Estimates, from a fitted model

# ML-estimated Debye θ [K]; ML-estimated linear thermal expansion coefficient [10⁻⁶/K]; ML-estimated bulk modulus [gigapascals]; ML-estimated Young's modulus [gigapascals]; ML-estimated melting temperature [K]
Ce2YInNi5: 245 13.2 95 99 1299
LaSb2Ni3: 293 13.5 109 126 1457
TiSAg2: 231 16.3 102 89 1389
Rb2PtH4: 159 32.6 14.7 17.8 703
CoBi2: 199 15.1 78 94 893
As9Si4: 286 15.3 45.1 68 1026
Ca3Mo2(CO4)3: 435 11.3 85 90 1390
SrNi5P3: 404 12.6 140 178 1540
Sr2Ta15O32: 418 8.1 169 196 2105
LaAl20Nb2: 459 14.3 98 151 1382
Tb4RuGa12: 327 15.9 88 138 1374
Zn6BAs5: 282 11.8 68 89 1271
Ni3Al2Se2: 296 15.8 91 102 1173
YCu2Se2B2O4: 288 10.7 60 71 1251
CrOI: 240 15.1 30.2 57 1373
TaPbGe1.4Si0.6 [P63/mmc]: 203 9.9 99 112 1163